formula; functional; specific interfacial energy [J/m²]
Tl/3C-SiC (001); ML-r²SCAN; 2.04
Cu2As/Si (110); ML-r²SCAN; 0.47
ZrC/c-BN (110); ML-r²SCAN; 3.50
YSb on Ge(111); ML-r²SCAN; 0.38
OsB2/GaP (110); ML-r²SCAN; 1.56
Ta2B/Si (001), with Zr segregation; ML-r²SCAN; 0.93
TaAl3/ZnSe (001); ML-r²SCAN; 0.97
HfSn/diamond (001); ML-r²SCAN; 3.18
Ru/c-BN (110); ML-r²SCAN; 4.43
MoB/AlN (10-10); ML-r²SCAN; 2.99
Mo2S3/AlGaN2 (000-1); ML-r²SCAN; 1.86
ZrNi2Ga on AlAs(001); ML-r²SCAN; 0.48